Crystal	Symmetry	Method	Static dielectric constant ε0
CsAcTe₂S	P6₃/mmc, No. 194	ML-DFT (r2SCAN)	11.0
Lu2O2(CN2)	P-3m1	ML-DFT (r2SCAN)	10.7
Rb2CeO3	C2/m	ML-hybrid DFT (HSE06)	16.0
WSI	F4̄3m, No. 216	ML-DFT (r2SCAN)	9.7
In₂GeF₆	Fm3̄m, No. 225	ML-r²SCAN and HSE06	23.3
NaGaTe₂	C2/c, No. 15	ML-r²SCAN and r²SCAN+rVV10	12.6
ThMo₂O₆	Pnma, No. 62	ML-r²SCANh	23.4
SrCdNi₅O₁₀	Immm, No. 71	ML-r²SCAN+U and HSE06	13.2
Li₄As₂O₇	P1̄, No. 2	ML-DFT (r2SCAN)	5.77
LiTaO₂	P6₃/mmc, No. 194	ML-DFT (r2SCAN)	14.0
In3O5	P1	ML-r²SCAN0	14.0
BaSr2In2As4	Pnnm	ML-r²SCAN and r²SCAN+rVV10	17.9